Estimated by a model fitted to DFT

ML-predicted HSE06 predicts that As at a site normally held by In and one Co atom in an interstitial position on neighbouring sites in crystalline InGaZnO4, with Ga and Zn ordered in rows has a binding energy at E_F = the valence band's top of -1.28 eV.
estimated HSE06 predicts that a complex of Sr on the Zr sublattice and Na substituting for Zr at nearest-neighbour separation in monoclinic ZrO2 has a binding energy (positive if they attract) (Fermi level at the conduction band's bottom) of -0.88 eV.
estimated HSE06 predicts that H replacing a C atom next to S in place of one C atom in 4H-SiC has a binding energy (attraction positive) for H_C(-2) + S_C(+1) → H_C–S_C(-1) of 2.18 eV.
ML-estimated HSE06 predicts that a complex of Lu replacing an Al atom and S replacing an O atom in α-Al2O3 has a reaction energy gain for Lu_Al(0) + S_O(+2) → Lu_Al–S_O(+2) of 0.71 eV.
ML-predicted HSE06 gives a nearest-neighbor pair of tin in place of one silicon atom and an Au_Si substitution in diamond cubic Si in Fd-3m a binding energy at E_F = mid-gap of 0.22 eV.
ML-HSE06 predicts that N on B's site next to W on B's site in bulk hexagonal BN has a neutral-state association energy of 1.65 eV.
ML-predicted HSE06 gives C occupying one Zr site paired with Ti at a site normally held by Hf at nearest-neighbour distance in Hf0.5Zr0.5O2 in hafnia's polar orthorhombic form, with Hf and Zr in alternate (001) planes a binding energy of the pair in charge state +4 of 0.44 eV.
ML-estimated HSE06 gives a Sr atom occupying a Hf site beside S on the O site in ferroelectric orthorhombic HfO2 a complex binding energy with E_F at the host's own trapped hole's level of 0.9 eV.
ML-HSE06 gives the nearest-neighbour pair of As at a site normally held by O and substitutional S on the O site in quartz-type GeO2 a defect-pair binding energy for As_O(+2) + S_O(+2) → As_O–S_O(+4) of 0.22 eV.
ML-predicted HSE06 predicts that the nearest-neighbour configuration of the Cl_i defect and a vacancy on the Al sublattice in wurtzite AlN has a neutral complex dissociation energy of 4.96 eV.
surrogate HSE06 predicts that magnesium replacing a gallium atom beside hafnium at a gallium site in hexagonal GaN has an energy released by the reaction Hf_Ga(+1) + Mg_Ga(-1) → Hf_Ga–Mg_Ga(0) of 0.54 eV.
ML-predicted HSE06 predicts that the F_As-Ta_Ga complex in zinc-blende GaAs in F-43m has a binding energy (Fermi level at the valence band's top) of -0.58 eV.
ML-predicted HSE06 gives As on Ga's site next to Si on Ga's site in β-Ga2O3 a fixed-charge binding energy (q = +3) of -0.57 eV.
ML-estimated HSE06 predicts that a K atom occupying a Ge site paired with a Ni interstitial in α-Ge has a binding energy of the pair in charge state -1 of 0.81 eV.
ML-HSE06 predicts that one Mg atom in place of a host In atom immediately neighbouring interstitial C in zinc-blende InP in F-43m has a binding energy (positive if they attract) (Mg_In(-1) + C_i(+2) → Mg_In–C_i(+1)) of 1.2 eV.
estimated HSE06 predicts that the Se_O-Ta_Zn pair in wurtzite ZnO in P63mc has a binding energy with the Fermi level at the valence band's top of -0.42 eV.
surrogate HSE06 gives a nearest-neighbor pair of S substituting for O and a Br atom occupying an O site in MgO in Fm-3m a E_B (neutral) of 0.23 eV.
surrogate HSE06 predicts that the N-on-Sb substitution paired with O on the Sb sublattice at nearest-neighbour distance in zinc-blende GaSb in F-43m has a binding energy (positive if they attract) (N_Sb(0) + O_Sb(+1) → N_Sb–O_Sb(+1)) of 0.32 eV.
estimated HSE06 predicts that substitutional aluminum on the silicon sublattice paired with antimony on the silicon site in alpha-quartz SiO2 has a binding energy (positive if they attract) (Fermi level at the conduction band's bottom) of -0.72 eV.
ML-estimated HSE06 gives a complex of an extra, interstitial C atom and an extra, interstitial Cu atom in diamond a binding energy associated with C_i(-1) + Cu_i(0) → C_i–Cu_i(-1) of 4.52 eV.